# Properties predicted by machine learning for materials that may not exist (not simulated directly)

Calculations on the Fm-3m InTe(100)/F-43m BN(100) contact, fit 2 with ML-r2SCAN+rVV10 with HSE06 band edges (remark: this method failed a lab check) yield an electron barrier height of 3.41 eV.

Calculations on the Pm-3m RuAl(111)/I4/mmm Ba2SnO4(001) contact, fit 2 with ML-r2SCAN+rVV10 with HSE06 band edges (remark: this method failed a lab check) yield an electron barrier height of 1.12 eV.

With ML-r2SCAN+rVV10 with HSE06 band edges, we obtain for the Fm-3m Ag(111)/Pcca BiGaO3(001) contact (remark: this method failed a lab check) an electron barrier height of 0.46 eV.

Calculations on the Fm-3m ThN(100)/R-3c Al2O3(01-12) contact, fit 2 with ML-r2SCAN+rVV10 with HSE06 band edges (remark: this method failed a lab check) yield an electron barrier height of 2.99 eV.

Calculations on the Pmmn CuTe(001)/R-3m KNdTe2(0001) contact with ML-r2SCAN+rVV10 with HSE06 band edges (remark: this method failed a lab check; 4f levels left out) yield an electron barrier height of 1.89 eV.

With ML-r2SCAN+rVV10 with HSE06 band edges, we obtain for the Fm-3m ZrC(100)/I-4 BAsO4(100) contact, fit 2 (remark: this method failed a lab check) an electron barrier height of 0.76 eV.

Calculations on the I4_1md TaP(101)/Cmc2_1 Cs2S3(010) contact with ML-r2SCAN+rVV10 with HSE06 band edges (remark: this method failed a lab check) yield an electron barrier height of 1.14 eV.

Calculations on the Pm-3m SrHg(111)/I-42d ZnSnSb2(110) contact with ML-r2SCAN+rVV10 with HSE06 band edges (remark: this method failed a lab check) yield an electron barrier height of 0.23 eV.